Learned estimates of DFT results for known or invented materials.

ML-DD-RSH-CAM predicts that a F antisite on the B site in Ca(BF₄)₂ (Pnma) (remark: further charges may be stable) has a trap level Et − Ev (+/0) of 4.3 eV.
ML-HSE predicts that a Mg dopant on a Na site in Na₂PO₃F (C2/c) (remark: further charges may be stable) has a trap level Et − Ev (+/0) of 6.2 eV.